# ML estimates for materials that may not exist

Calculations on Hg3Ti2Hf2Ra18As10 (C2/m) with ML-DFT-r2SCAN yield a plasma frequency of 0.82 eV. With ML-DFT-HSE06, we obtain for Al_Zn in ZnO (F-43m) (remark: further charges may be stable) a transition level above valence band (+1/0) of 2.38 eV. With ML-DFT-r2SCAN, we obtain for the (102) surface of Pt2CuAl (P4/mmm) a surface energy of 1.73 J/m2. With ML-DFT-r2SCAN, we obtain for WIn3N5 (211) (Pnma) an ionization energy of 5.22 eV. With ML-r²SCAN with HSE06 band edges, we obtain for AuPb2 on AlGaN2(0001) (remark: this method failed a lab check) an electron barrier of 1.42 eV. With ML-r²SCAN+rVV10, we obtain for the Ta3SeI7 bilayer (remark: this method failed a lab check) a work of separation of 0.264 J/m². With ML-DFT-r2SCAN, we obtain for WSr3O6 (010) (Cc) an ionization energy of 4.75 eV. With ML-r²SCAN+rVV10, we obtain for the AgMg(110)/ZrO2(−111) (baddeleyite structure) interface (remark: this method failed a lab check) a work of separation of 1.09 J/m². With ML-r²SCAN+rVV10, we obtain for 1L phosphorene/ZrN(100) a unrelaxed work of separation of 1.40 J/m². With ML-DFT-r2SCAN, we obtain for amorphous Ge91Ti9 oxide (remark: a learned potential made the glass) a formation energy of -2.17 eV/atom. With ML-DFT-r2SCAN, we obtain for In2Si2PdO9 (Cmc2_1) an electronic permittivity by r2SCAN of 4.43. Calculations on SnGaLa (0001) (P3m1) with ML-DFT-r2SCAN yield a surface energy of 1.06 J/m2.